Estimated by a model fitted to DFT

{"compound": "hexagonal ThIr5 (10-10)/trigonal TiS2 (0001) junction", "method": "ML-predicted r²SCAN+rVV10", "remark": "this method failed a lab check: work of separation", "work of separation [J/m²]": 2.36}
{"compound": "cubic Pt (100)/hexagonal MoS2 (0001) junction", "method": "ML-predicted r²SCAN+rVV10", "remark": "this method failed a lab check: work of separation", "work of separation [J/m²]": 1.71}